Estimates for ideal, clean interfaces

[ML-estimated r²SCAN+rVV10] Li (111) grown on MoSi2 (101): ideal work of separation = 2.5 J/m2
[ML-estimated r²SCAN+rVV10] Ta2GaC (0001) grown on PbBrF (001) (remark: this method failed a lab check: work of separation): ideal work of separation = 1.1 J/m2
[ML-estimated r²SCAN+rVV10] Cd (0001) coating on NiSi2 (111) (fluorite type) (remark: this method has passed no lab check, and failed one on pairs that react): ideal work of separation = 1.3 J/m2
[ML-estimated r²SCAN+rVV10] TmIn3 (110) grown on Al (110): ideal work of separation = 1.6 J/m2
[ML-estimated r²SCAN+rVV10] La(001) on Si-ended Mo5Si3(110) (W5Si3 structure) (remark: this method has passed no lab check, and failed one on pairs that react): ideal work of separation = 2.7 J/m2
[ML-estimated r²SCAN+rVV10] PdCu3 (110) grown on cubic CuI (110) (remark: this method failed a lab check: work of separation): ideal work of separation = 1.4 J/m2
[ML-estimated r²SCAN+rVV10] hexagonal Co (10-11) grown on CuSbS2 (001) (remark: this method failed a lab check: work of separation): ideal work of separation = 2.4 J/m2
[ML-estimated r²SCAN+rVV10] Pt (100) grown on TeO3 (11-20) (remark: this method failed a lab check: work of separation): ideal work of separation = 2.4 J/m2
[ML-estimated r²SCAN+rVV10] Li (100) grown on Fe (110): ideal work of separation = 2.5 J/m2
[ML-estimated r²SCAN+rVV10] TbTe (100) grown on Rh (111): ideal work of separation = 2.7 J/m2
[ML-estimated r²SCAN+rVV10] P3121 B2O3(01-11) on Fm-3m NaI(100): ideal work of separation = 0.3 J/m2
[ML-estimated r²SCAN+rVV10] NiTe2 (0001) grown on Ba2ZnAs2 (110) (remark: this method failed a lab check: work of separation): ideal work of separation = 0.6 J/m2
[ML-estimated r²SCAN+rVV10] Cmcm CrB(010) on Pm-3m ZrRh3(100): ideal work of separation = 4.8 J/m2
[ML-estimated r²SCAN+rVV10] Mo2GaC (0001) grown on cubic ZrO2 (111) (remark: this method failed a lab check: work of separation): ideal work of separation = 1.8 J/m2
[ML-estimated r²SCAN+rVV10] Hf(0001) on TiB(210) (FeB structure) (remark: this method has passed no lab check, and failed one on pairs that react): ideal work of separation = 3.9 J/m2
[ML-estimated r²SCAN+rVV10] V (100) grown on BaI2 (100) (remark: this method failed a lab check: work of separation): ideal work of separation = 0.6 J/m2
[ML-estimated r²SCAN+rVV10] Li (100) grown on YGe3 (021): ideal work of separation = 1.9 J/m2
[ML-estimated r²SCAN+rVV10] Fm-3m HgF2(111) on Immm LiC(101): ideal work of separation = 0.9 J/m2
[ML-estimated r²SCAN+rVV10] TaGe2 (0001) grown on CsCuO (110) (remark: this method failed a lab check: work of separation): ideal work of separation = 0.5 J/m2
[ML-estimated r²SCAN+rVV10] Ru (0001) grown on MoP2 (111): ideal work of separation = 3.9 J/m2
[ML-estimated r²SCAN+rVV10] LuRh2 (110) grown on t-HfO2 (001) (remark: this method failed a lab check: work of separation): ideal work of separation = 2.1 J/m2
[ML-estimated r²SCAN+rVV10] KI (100) grown on InNbO4 (010): ideal work of separation = 0.7 J/m2
[ML-estimated r²SCAN+rVV10] Bi2O2Se (112) grown on Ga2Te5 (100): ideal work of separation = 0.4 J/m2
[ML-estimated r²SCAN+rVV10] ZrGe2 (001) grown on Cu (100): ideal work of separation = 2.6 J/m2
[ML-estimated r²SCAN+rVV10] CoB (001) grown on LiNbO2 (0001) (remark: this method failed a lab check: work of separation): ideal work of separation = 1.4 J/m2
[ML-estimated r²SCAN+rVV10] Pd3Sn (100) grown on hexagonal YSi2 (10-10): ideal work of separation = 4.7 J/m2
[ML-estimated r²SCAN+rVV10] ZnCl2 (010) grown on GdInO3 (10-10): ideal work of separation = 1.3 J/m2
[ML-estimated r²SCAN+rVV10] PdCoO2 (0001) grown on HfH2 (112): ideal work of separation = 4.7 J/m2
[ML-estimated r²SCAN+rVV10] Rb2PtCl6 (100) grown on CaO (100): ideal work of separation = 0.2 J/m2
[ML-estimated r²SCAN+rVV10] Fm-3m Co2FeGa(100) on P-3m1 La2O3(0001) (remark: this method failed a lab check: work of separation): ideal work of separation = 1.5 J/m2
[ML-estimated r²SCAN+rVV10] V5Si3 (101) grown on GaF3 (01-12) (remark: this method failed a lab check: work of separation): ideal work of separation = 1.6 J/m2
[ML-estimated r²SCAN+rVV10] TiSi2 (111) (Fddd) grown on CaTi2O4 (001): ideal work of separation = 1.5 J/m2